Estimates for ideal, clean interfaces

| Formula | Theory | Remark | Ideal work of separation (W_sep) [J m⁻²] |
|---|---|---|---|
| P63/mmc Zr2InN(10-10) on F-43m BeS(110) | surrogate r2SCAN+rVV10 | this method failed a lab check: work of separation | 0.8 |
| Fm-3m LaMg3(110) on P42/mnm TiO2(101) | surrogate r2SCAN+rVV10 | this method failed a lab check: work of separation | 2.1 |
| TbMg(100) on top of hexagonal La(0001) | surrogate r2SCAN+rVV10 | - | 1.8 |
| TaC(100) on top of BP(110) | surrogate r2SCAN+rVV10 | this method failed a lab check: work of separation | 1.3 |
| Ta₆S(100) on top of ZnSiN₂(010) | surrogate r2SCAN+rVV10 | this method failed a lab check: work of separation | 3.1 |
| KPrO₂(0001) on top of cubic ZnS(111)B | surrogate r2SCAN+rVV10 | - | 0.8 |
| LaCuO₂(01-12) on top of monoclinic HfO₂(111) | surrogate r2SCAN+rVV10 | - | 1.5 |
| NiSb(10-10) on top of HoMg(100) | surrogate r2SCAN+rVV10 | - | 2.8 |
| I4/mmm Pt2Si(101) on Fm-3m LaSb(100) | surrogate r2SCAN+rVV10 | - | 2 |
| AuZn(110) on top of Er₂O₂Se(01-11) | surrogate r2SCAN+rVV10 | this method failed a lab check: work of separation | 1 |
| I4/mcm W5Si3(110) on P3221 SiO2(01-11) | surrogate r2SCAN+rVV10 | this method failed a lab check: work of separation | 2.1 |
| IrO₂(100) on top of Sb₂Te₃(0001) | surrogate r2SCAN+rVV10 | this method failed a lab check: work of separation | 0.7 |